# Values estimated by a neural network for possibly hypothetical materials (not calculations)

With ML-r²SCAN+rVV10, we obtain for amorphous Ti0.66Hf0.34O2 (remark: a learned potential made the glass) a Young modulus of 132 GPa. With ML-r2SCAN, we obtain for Co58Fe27P15 glass (remark: a learned potential made the glass; the modulus is about 15% above a fully relaxed glass's) a Young modulus of 158 GPa.